Machine-learning estimates, not calculations

CrB-type NiB(010)/cubic ScPt(110) interface | ML-r²SCAN+rVV10 | W_sep: 2.8 J/m^2
bcc Mo(100)/tetragonal Ba₂PbO₄(001) interface | ML-r²SCAN+rVV10 (remark: this method failed a lab check: work of separation) | W_sep: 2.6 J/m^2
P6/mmm ZrB2(10-11) on Im-3m Ir3Ge7(110) | ML-r²SCAN+rVV10 | W_sep: 2.9 J/m^2
P63/mmc Ta4AlC3(0001) on Pm-3n Nb3Sn(100) | ML-r²SCAN+rVV10 | W_sep: 4.3 J/m^2